# Approximate values from a learned model for known or invented materials (not calculations)

S-site P in GeS2 (space group No. 122) was studied in ML-r2SCAN with HSE06 band edges (remark: further charges may be stable), where its (1+/0) level relative to the valence band maximum equals 0.77 eV.